amorphous Te44Cu24Zn20In12 oxide
functional: ML-r2SCAN+rVV10
remark: a learned potential made the glass
formation energy: -1.34 eV/atom

non-crystalline Te0.79Ti0.12La0.09O1.96
functional: ML-r2SCAN+rVV10
remark: a learned potential made the glass
formation energy: -1.57 eV/atom

non-crystalline Si0.8P0.13B0.07O2.03
functional: ML-r2SCAN+rVV10
remark: a learned potential made the glass
formation energy: -2.84 eV/atom

non-crystalline Hf0.75Mg0.15P0.1O1.9
functional: ML-r2SCAN+rVV10
remark: a learned potential made the glass
formation energy: -3.53 eV/atom

non-crystalline Ti0.52Al0.32Y0.16O1.76
functional: ML-r2SCAN+rVV10
remark: a learned potential made the glass
formation energy: -3.39 eV/atom

non-crystalline Sb0.39Nb0.35Ge0.21Se0.05
functional: ML-r2SCAN+rVV10
remark: a learned potential made the glass
formation energy: -0.11 eV/atom

amorphous Cu64Sc36 oxynitride with 50% N
functional: ML-r2SCAN+rVV10
remark: a learned potential made the glass
formation energy: -1.41 eV/atom

non-crystalline Ti0.73Si0.27Ox
functional: ML-r2SCAN+rVV10
remark: a learned potential made the glass
formation energy: -3.18 eV/atom

non-crystalline Zn0.75W0.18In0.07O1.4
functional: ML-r2SCAN+rVV10
remark: a learned potential made the glass
formation energy: -1.78 eV/atom

amorphous B93Ti7 oxide
functional: ML-r2SCAN+rVV10
remark: a learned potential made the glass
formation energy: -2.62 eV/atom

amorphous Al47Fe28Mg17Bi8 oxide
functional: ML-r2SCAN+rVV10
remark: a learned potential made the glass
formation energy: -2.73 eV/atom

amorphous Co87Hf13 oxide
functional: ML-r2SCAN+rVV10
remark: a learned potential made the glass
formation energy: -1.95 eV/atom